Approximate values: calculated results with some random noise added.

The predicted binding energy of the complex for Li_Ga⁻ + O_N⁺ → (Li_Ga-O_N)⁰ (positive = bound) for Li_Ga-O_N in wurtzite gallium(III) nitride, using approximate r2SCAN, is 1.1 eV.
Evaluating the binding energy of the complex for Mn_Ga⁰ + Zn_Ga⁻ → (Mn_Ga-Zn_Ga)⁻ (positive = bound) for Mn_Ga-Zn_Ga in hexagonal gallium(III) nitride with approximate r2SCAN gives about 0.27 eV.
The table lists the approximate HSE06 binding energy of the complex for p-type limit, EF = Ev (positive = bound) for interstitial N next to interstitial O in 4H-SiC (P63mc) (remark: N_i–O_i can rearrange into a lower defect; N_i can rearrange into a lower defect) as 2.01 eV.
Based on approximate r2SCAN, the binding energy of the complex for Cl_O⁺ + V_Zr⁴⁻ → (Cl_O-V_Zr)³⁻ (positive = bound) for Cl on O's site next to a vacancy of Zr in monoclinic ZrO2 (P21/c) (remark: Cl_O–v_Zr can rearrange into a lower defect; v_Zr can rearrange into a lower defect) is estimated at 2.9 eV.
Next is C on O's site next to Sr on Zr's site in monoclinic ZrO2 (P21/c), where approximate r2SCAN puts the binding energy of the complex for C_O⁰ + Sr_Zr²⁻ → (C_O-Sr_Zr)²⁻ (positive = bound) at about 0.73 eV.
The binding energy of the complex for EF = Ev + Eg/2 (positive = bound) that approximate HSE06 assigns to S_O-Liᵢ in wurtzite zinc(II) oxide (P6₃mc) is -0.38 eV.
Our approximate PBE0 estimate of the binding energy of the complex for C_O⁻ + Zn_Al⁻ → (C_O-Zn_Al)²⁻ (positive = bound) for C_O-Zn_Al in alpha-aluminum oxide (remark: C_O–Zn_Al(-2) is lower with its parts further apart) is about -0.69 eV.
The approximate r2SCAN prediction for the binding energy of the complex for F_O⁺ + V_Zr⁰ → (F_O-V_Zr)⁺ (positive = bound) of F_O-V_Zr in HZO (Pc, ordered alloy) (remark: F_O–v_Zr(+1) can rearrange into a lower defect; the host may rearrange around F_O–v_Zr(+1); F_O–v_Zr can rearrange into a lower defect; v_Zr(0) can rearrange into a lower defect; the host may rearrange around v_Zr(0); v_Zr can rearrange into a lower defect) is about 0.94 eV.
In the approximate HSE06 description of N_O-V_O in theta-aluminum oxide, the binding energy of the complex for N_O⁻ + V_O²⁺ → (N_O-V_O)⁺ (positive = bound) is 1.60 eV.
This section concerns Ti_Hf-V_O in hafnon (hafnium orthosilicate), whose binding energy of the complex for EF = Ev + Eg/2 (positive = bound) in approximate HSE06 is about 0.60 eV.
Note that the approximate r2SCAN binding energy of the complex for N_O⁰ + V_In⁰ → (N_O-V_In)⁰ (positive = bound) for N on O's site next to a vacancy of In in bixbyite In2O3 (Ia-3) is 3.6 eV.
Entry for Mg on Al's site next to a vacancy of N in wurtzite AlN (P63mc): approximate r2SCAN binding energy of the complex for Mg_Al⁻ + V_N³⁺ → (Mg_Al-V_N)²⁺ (positive = bound) = about 2.18 eV.
[approximate r2SCAN] The binding energy of the complex for C_O³⁺ + Mg_Hf²⁻ → (C_O-Mg_Hf)⁺ (positive = bound) for C_O-Mg_Hf in m-hafnia is about 2.7 eV.
The approximate r2SCAN result for the binding energy of the complex for Ag_Zn⁻ + V_Zn²⁻ → (Ag_Zn-V_Zn)³⁻ (positive = bound) of Ag_Zn-V_Zn in zincblende zinc sulphide (remark: Ag_Zn–v_Zn can rearrange into a lower defect) is -1.0 eV.
System: C on O's site next to Ta on Hf's site in monoclinic HfO2 (P21/c); functional: approximate HSE06; binding energy of the complex for C_O⁺ + Ta_Hf⁺ → (C_O-Ta_Hf)²⁺ (positive = bound): 0.32 eV.
For Al_Ti-Nb_Ti in antiferrodistortive STO (remark: sensitive to the host's soft mode; the perfect host can distort, which the reference lacks), the approximate r2SCAN binding energy of the complex for Al_Ti⁻ + Nb_Ti⁺ → (Al_Ti-Nb_Ti)⁰ (positive = bound) is 0.19 eV.
The approximate HSE06 value of the binding energy of the complex for n-type limit, EF = Ec (positive = bound) for Hf_Al-V_Al in θ-aluminum oxide (C2/m) (remark: v_Al(-3) may not be converged) is 0.04 eV.
For reference, the approximate HSE06 binding energy of the complex for p-type limit, EF = Ev (positive = bound) for Al_Si-Zr_Si in α-quartz silicon dioxide (remark: the host may rearrange around Al_Si–Zr_Si(+1)) is about 0.23 eV.
